Calculated results with some random noise added

| Crystal | Space group | System | Method | Remark | Result |
|---|---|---|---|---|---|
| bixbyite Sc2O3 | Ia-3 | interstitial S diffusion, q = -2 | approximate HSE06 hybrid DFT | In r2SCAN a form with the displaced host atom further from the guest, or the host further rearranged, lies up to 1.1 eV below the lowest compact form | migration barrier in all three dimensions 1.82 eV |
| orthorhombic Si2N2O | Cmc21 | interstitial Ca diffusion, q = +2 | approximate HSE06 hybrid DFT | - | migration barrier E_m in the [0 0 1] direction 1.02 eV |